Machine-learning estimates, not calculations

{"compound": "silicon", "system": "As_Si-Br_Si complex", "method": "ML-estimated HSE06", "binding energy for E_F pinned at the valence band's top [eV]": -0.46}
{"compound": "monoclinic HfO2", "system": "nearest-neighbor pair of a nitrogen interstitial and a beryllium interstitial", "method": "ML-HSE06", "pair binding energy (Be_i(+2) + N_i(+3) → Be_i–N_i(+5)) [eV]": -0.83}
{"compound": "BN", "space_group": "F-43m", "system": "nearest-neighbour pair of the Ta-on-B substitution and Lu occupying one B site", "method": "surrogate HSE06", "neutral binding energy [eV]": 0.77}
{"compound": "antiferrodistortive SrTiO3", "system": "nearest-neighbour pair of a single Fe atom replacing Ti and a vacant Sr site", "method": "ML-predicted HSE06", "pair binding energy (Fe_Ti(-1) + v_Sr(-2) → Fe_Ti–v_Sr(-3)) [eV]": -0.24}
{"compound": "wurtzite GaN", "system": "C_i defect next to an interstitial Ga atom", "method": "ML-estimated HSE06", "energy gain upon C_i(0) + Ga_i(+1) → C_i–Ga_i(+1) [eV]": 2.34}
{"compound": "cubic GaAs", "system": "complex of Si substituting for Ga and one Li atom in an interstitial position at nearest-neighbour separation", "method": "ML-predicted HSE06", "binding energy (positive if they attract) (between neutral defects) [eV]": -0.13}
{"compound": "3C-SiC", "system": "P on the Si sublattice and a vacancy on the C sublattice side by side", "method": "ML-HSE06", "energy lowering upon pairing, P_Si(+1) + v_C(0) + e⁻ → P_Si–v_C(0) [eV]": 1.38}
{"compound": "wurtzite AlN", "system": "Nb on Al's site next to interstitial H", "method": "ML-predicted HSE06", "energy lowering upon pairing, Nb_Al(+2) + H_i(-1) → Nb_Al–H_i(+1) [eV]": 2.27}
{"compound": "C", "space_group": "Fd-3m", "system": "Be on C's site next to Ga on C's site", "method": "ML-HSE06", "remark": "shallow levels aren't counted", "transition level above valence band (+1/0) [eV]": 0.38}
{"compound": "quartz-type GeO2", "system": "Cd on Ge's site next to Zr on Ge's site", "method": "ML-HSE06", "pair binding energy at total charge -1 [eV]": 0.45}
{"compound": "rock-salt TiC", "system": "vacancy-assisted Ag on C sites (with V_C)", "method": "estimated r2SCAN", "migration enthalpy [eV]": 4.77}
{"compound": "β-Si3N4", "system": "one Re atom in place of a host Si atom immediately neighbouring the O_i defect", "method": "ML-estimated HSE06", "binding energy (positive if they attract) (between neutral defects) [eV]": 2.43}
{"compound": "m-ZrO2", "system": "substitutional F on the O sublattice next to an extra, interstitial Zr atom", "method": "ML-predicted HSE06", "neutral-state association energy [eV]": 0.77}
{"compound": "wurtzite ZnO", "space_group": "P63mc", "system": "complex of the S_O substitutional defect and the Al-on-Zn substitution at nearest-neighbour separation", "method": "surrogate HSE06", "pair binding energy (Al_Zn(+1) + S_O(0) → Al_Zn–S_O(+1)) [eV]": -0.33}
{"compound": "α-Al2O3", "system": "Sc_Al substitutional defect and the Ti-on-Al substitution side by side", "method": "ML-estimated HSE06", "energy gain upon Sc_Al(0) + Ti_Al(0) → Sc_Al–Ti_Al(0) [eV]": 0.13}
{"compound": "cubic Y2O3", "space_group": "Ia-3", "system": "Al_Y substitution paired with substitutional Mn on the Y sublattice", "method": "ML-predicted HSE06", "E_B (neutral) [eV]": 0.41}
{"compound": "crystalline InGaZnO4, with Ga and Zn ordered in rows", "system": "Si_Zn substitution beside F in place of one O atom", "method": "ML-predicted HSE06", "neutral-state association energy [eV]": -0.77}
{"compound": "β-Ga2O3", "system": "nearest-neighbour configuration of Y substituting for Ga and a single F atom replacing O", "method": "ML-predicted HSE06", "Fermi-level-dependent binding energy at mid-gap [eV]": 0.16}
{"compound": "HfSiO4", "space_group": "I41/amd", "system": "scandium substituting for silicon beside lanthanum replacing a silicon atom", "method": "ML-HSE06", "binding energy (attraction positive) for La_Si(+1) + Sc_Si(-1) → La_Si–Sc_Si(0) [eV]": 0.64}
{"compound": "Cu", "system": "Se(Cu) diffusing via V(Cu), fcc", "method": "ML-r2SCAN", "migration barrier [eV]": 0.88}
{"compound": "TiO2", "system": "+2 state of Fe on interstitial sites, anatase", "method": "estimated r2SCAN", "hopping barrier for long-range diffusion [eV]": 0.79}
{"compound": "c-In2O3", "system": "O_i defect next to a single Mn atom replacing In", "method": "ML-predicted HSE06", "remark": "shallow levels aren't counted", "energy of the +2/+1 transition above the valence band top [eV]": 0.67}
{"compound": "ZrSiO4", "space_group": "I41/amd", "system": "hafnium substituting for silicon next to a missing zirconium atom", "method": "ML-HSE06", "remark": "shallow levels aren't counted", "transition level for +2/+1 relative to the VBM [eV]": 0.36}
{"compound": "CaF2", "space_group": "Fm-3m", "system": "Cd_Ca-Cl_i complex", "method": "ML-estimated HSE06", "remark": "shallow levels aren't counted", "-1/-3 level, VBM-referenced [eV]": 8.85}